Estimates for ideal, clean interfaces

Compound  Theory  Remark  Work of separation per unit area [J m-2]
cubic BaO(100) on a cubic BaZrO3(100) substrate  ML-r2SCAN+rVV10  -  1.09
P21/m Ir4Si5(001) on I4/mcm AgAuF4(100)  ML-r2SCAN+rVV10  this method failed a lab check: work of separation  3.82
hexagonal Nb3Se4(10-10) on a tetragonal Ba2HfS4(001) substrate  ML-r2SCAN+rVV10  this method failed a lab check: work of separation  0.89
hexagonal ZrB2(0001) on a hexagonal Ti(10-11) substrate  ML-r2SCAN+rVV10  -  7.58
tetragonal CoPt(100) on a cubic SiC2N4(100) substrate  ML-r2SCAN+rVV10  this method failed a lab check: work of separation  0.69
fcc Rh(111) on a monoclinic Ca3V2O8(100) substrate  ML-r2SCAN+rVV10  this method failed a lab check: work of separation  1.08
CsCl-type TmTl(110) on an α-Li3N(10-10) substrate  ML-r2SCAN+rVV10  this method failed a lab check: work of separation  1.35
FeB-type ZrGe(110) on a monoclinic LaTaO4(100) substrate  ML-r2SCAN+rVV10  this method failed a lab check: work of separation  1.48
hexagonal MoC(11-20) on a cubic LuRh2(110) substrate  ML-r2SCAN+rVV10  -  4.11
tetragonal TiAl(101) on a cubic PrB6(111) substrate  ML-r2SCAN+rVV10  -  3.37
cubic Ti2C(100) on a cubic TiW(100) [bcc (100)] substrate  ML-r2SCAN+rVV10  -  4.91
D022 NbGa3(001) on a cubic LaPt2(110) substrate  ML-r2SCAN+rVV10  -  2.77